Surrogate-model predictions for possibly hypothetical materials (not simulated directly).

[ML-r2SCAN+rVV10] Ag₂Cr₂MnS₆ in C2/m, No. 12: largest phonon band gap = 2 cm^-1
[ML-r2SCAN+rVV10] Cs₂HgSe₃SiTe in Cm, No. 8: largest phonon band gap = 130 cm^-1
[ML-DFT-r2SCAN] AgAs₃O₉Ti in P-1, No. 2: largest phonon band gap = 87 cm^-1
[ML-DFT-r2SCAN] BBa₂C₂F₃O₆ in Cm, No. 8: largest phonon band gap = 255 cm^-1
[ML-DFT-r2SCAN] CuFS₃Sn in P2₁/m, No. 11: largest phonon band gap = 26 cm^-1
[ML-DFT-r2SCAN] CaMgC in Pnma: largest phonon band gap = 5 cm^-1
[ML-r2SCAN+rVV10] ZnInSbTe in R3m: largest phonon band gap = 3 cm^-1
[ML-DFT-r2SCAN] CaSi4Ag2PdAu2 in R3m: largest phonon band gap = 59 cm^-1
[ML-r2SCAN+rVV10] AgF₁₂V₂ in P-1, No. 2: largest phonon band gap = 62 cm^-1
[ML-DFT-r2SCAN] Al4GeN3 in Pnma: largest phonon band gap = 18 cm^-1
[ML-DFT-r2SCAN] Fe₃Ga in P6₃/mmc, No. 194: largest phonon band gap = 0 cm^-1
[ML-r2SCAN+rVV10] BaCaMgP₂ in Cmc2₁, No. 36: largest phonon band gap = 0 cm^-1
[ML-DFT-r2SCAN] BaGeRuSc₂ in P4/nmm, No. 129: largest phonon band gap = 9 cm^-1
[ML-DFT-r2SCAN] Sm3AgN in Pm-3m: largest phonon band gap = 122 cm^-1
[ML-r2SCAN+rVV10] Ce₄Cl₂₄K₇Rb in P-42₁m, No. 113: largest phonon band gap = 25 cm^-1
[ML-DFT-r2SCAN] Mg₅P₃ in P6₃/mcm, No. 193: largest phonon band gap = 0 cm^-1
[ML-r2SCAN+rVV10] Ag₃La₈RbSc₄Te₂₀ in P1, No. 1: largest phonon band gap = 12 cm^-1
[ML-DFT-r2SCAN] H₈Sc₃Y in Pmma, No. 51: largest phonon band gap = 320 cm^-1
[ML-DFT-r2SCAN] Mg₂SrTh₃ in Pm-3m, No. 221: largest phonon band gap = 27 cm^-1
[ML-DFT-r2SCAN] Eu2Ca2Cu3HgO8 in P4/mmm: largest phonon band gap = 3 cm^-1
[ML-r2SCAN+rVV10] Ag₂Ba₂CaCd₂P₄ in P4/nmm, No. 129: largest phonon band gap = 10 cm^-1
[ML-r2SCAN+rVV10] AsTi in P-3m1, No. 164: largest phonon band gap = 8 cm^-1
[ML-r2SCAN+U] H₂Mn₂O₆Se in C2/c, No. 15: largest phonon band gap = 2495 cm^-1
[ML-r2SCAN+U] quadruple perovskite Cu₃Fe₄LaO₁₂: largest phonon band gap = 13 cm^-1